Hf6O5 [#12]
functional: ML-r2SCAN+rVV10
estimated band gap: 0.00 eV

In0.125Al0.6875Ga0.1875N/AlN heterojunction on GaN(10−10)
functional: ML-HSE06+SOC
remark: this method failed a lab check
VBO (In0.125Al0.6875Ga0.1875N relative to AlN): 0.29 eV

amorphous Si68Al23Ta9 oxide
functional: ML-hybrid DFT (HSE06)
remark: a learned potential made the glass
estimated bandgap with tail states: 5.30 eV

InAs/In0.125Al0.875As0.3125Sb0.6875 heterojunction on GaSb(001)
functional: ML-HSE06+SOC
remark: this method failed a lab check
CBO (In0.125Al0.875As0.3125Sb0.6875 relative to InAs): 1.29 eV

AgSc2PS2 [Cc], (010) surface
functional: ML-BEEF-vdW, on RPBE's structures
adsorption energy ΔE_ads of CO calculated with the BEEF-vdW functional: -0.54 eV

Y5Ta3N10 [C2/m], (151) surface
functional: ML-DFT (r2SCAN)
E_surf: 1.23 J/m²

CuCoTeO6 [Pc]
functional: ML-hybrid DFT (HSE06)
high-frequency dielectric constant ε∞: 7.46

I4/m Ti5Te4(100) on Pmc21 AlInN2(100) [wurtzite (11-20)]
functional: ML-r2SCAN+rVV10
remark: this method failed a lab check
work per unit area to separate the interface into two free surfaces: 0.87 J/m²

Sn(101) on a Ga2Te5(100) substrate
functional: ML-r2SCAN+rVV10 with HSE06 band edges
remark: this method failed a lab check
Schottky barrier Φn: 0.61 eV

GeMn2Se4 [#62], (121) facet
functional: ML-DFT (r2SCAN)
E_surf: 0.43 J/m²

Ba8Ir6O24ScTi [#166]
functional: ML-DFT-PBEsol
B0: 140 GPa

Ru(0001) bonded to MgO(001) (rock salt structure)
functional: ML-r2SCAN+rVV10 with HSE06 band edges
Schottky barrier Φn: 3.77 eV